These calculated values have been blurred a little, so none is exact

Compound, Space group, Case, Method, Remark, Energy gain upon Mg_Si(0) + Mg_Si(0) → Mg_Si–Mg_Si(0) [eV]
4H-SiC, P63mc, substitutional Mg on the Si site paired with a single Mg atom replacing Si at nearest-neighbour distance, approximate HSE06, Mg_Si–Mg_Si can rearrange into a lower defect, 0.04